Calculated results with some random noise added

When Ge on interstitial sites, q = 0 in MoS2 in P63/mmc (bulk 2H) is calculated with approximate r2SCAN (remark: r2SCAN's barrier changed by -0.16 eV from the smaller supercell to the larger, so it may not be converged in the cell's size), the migration enthalpy (within the (0 0 1) plane) is 0.43 eV. We ran approximate HSE06 on the Ga_Al-Cu_i complex in sapphire (Al2O3) and found that its pair binding energy (Ga_Al(0) + Cu_i(+1) → Ga_Al–Cu_i(+1)) is -0.08 eV.